orthorhombic copper germanium telluride (010) covered by bcc niobium(110), coincidence cell 2; ML-r2SCAN+rVV10; shortest distance across: 2.6 Å
cubic hafnium oxide (111) covered by D03 LaMg3(110); ML-r2SCAN+rVV10; shortest distance across: 2.1 Å
Fm-3m SrF2(111) on Cmcm TiSi2(010); ML-r2SCAN+rVV10; shortest distance across: 2.0 Å
1T'-MoTe2(001) covered by body-centered tetragonal indium(101); ML-r2SCAN+rVV10; shortest distance across: 3.2 Å
P3221 SiO2(01-11) on P4/mbm Hf3Si2(100); ML-r2SCAN+rVV10; shortest distance across: 2.0 Å
tetragonal copper gallium sulfide (101) covered by orthorhombic tantalum(V) nitride (110); ML-r2SCAN+rVV10; shortest distance across: 1.9 Å
ferroelectric orthorhombic hafnium oxide (110) covered by cubic scandium monoselenide (100); ML-r2SCAN+rVV10; shortest distance across: 2.0 Å
cubic barium zirconate (110) covered by tetragonal calcium hydride chloride (001), coincidence cell 3; ML-r2SCAN+rVV10; shortest distance across: 2.6 Å
hexagonal tungsten disulfide (0001) covered by cubic rhodium silicide (110); ML-r2SCAN+rVV10; shortest distance across: 2.6 Å
P6/mmm TiB2(10-12) on P4/mmm MnPd(110); ML-r2SCAN+rVV10; shortest distance across: 2.2 Å
I4/mmm Ca4P2O(001) on F-43m BeSe(110), fit 2; ML-r2SCAN+rVV10; shortest distance across: 2.2 Å
tetragonal copper indium sulfide (101) covered by orthorhombic Pt2Ge3(100); ML-r2SCAN+rVV10; shortest distance across: 2.3 Å
I41/amd In2S3(001) on P63mc ZnO(10-10), fit 2; ML-r2SCAN+rVV10; shortest distance across: 2.2 Å
tetragonal ditantalum silicide (112) covered by orthorhombic AlInN2(010) [wurtzite (10-10)]; ML-r2SCAN+rVV10; shortest distance across: 2.0 Å
hexagonal SrAgP(10-10) covered by hexagonal cadmium sulfide (10-10); ML-r2SCAN+rVV10; shortest distance across: 2.5 Å
Fd-3m LaPt2(111) on Pn-3m Cu2O(111); ML-r2SCAN+rVV10; shortest distance across: 2.3 Å
trigonal magnesium bromide (0001) covered by cubic copper niobium sulfide (110); ML-r2SCAN+rVV10; shortest distance across: 2.5 Å
orthorhombic disilicon dinitride oxide (010) covered by cubic gallium phosphide (100); ML-r2SCAN+rVV10; shortest distance across: 1.9 Å
R-3m KDyS2(10-11) on P-43m Cu3TaS4(100); ML-r2SCAN+rVV10; shortest distance across: 2.2 Å
cubic scandium oxide (100) covered by M'-GdTaO4(001); ML-r2SCAN+rVV10; shortest distance across: 2.0 Å
rhombohedral strontium cyanamide (01-12) covered by orthorhombic yttrium fluoride (010); ML-r2SCAN+rVV10; shortest distance across: 2.3 Å
tetragonal iron palladium (100) covered by β-BaCu4S3(011); ML-r2SCAN+rVV10; shortest distance across: 2.3 Å
zinc-blende zinc telluride (110) covered by cubic sodium chloride (100); ML-r2SCAN+rVV10; shortest distance across: 2.9 Å
orthorhombic dimolybdenum carbide (010) covered by cubic gallium arsenide (110); ML-r2SCAN+rVV10; shortest distance across: 2.1 Å